formula, space group, case, method, remark, result
melt-quenched amorphous Si0.81Mg0.19O0.89N0.62, -, -, ML-r2SCAN with HSE06's shift, a learned potential made the glass; this method failed a lab check, predicted Tauc gap 5.29 eV
SmPt2Al, "P63/mmc, No. 194", "neutral point defect V_Pt, Pt-rich regime", ML-r2SCAN meta-GGA, -, formation energy 2.25 eV
K4Sr3MgBi4, "Pnma, No. 62", -, ML-r2SCAN+rVV10, -, formation energy -0.81 eV per atom
C10H12BrN3O, "P-1, No. 2", -, ML-r2SCAN+rVV10, -, hole mass 8.0 m_e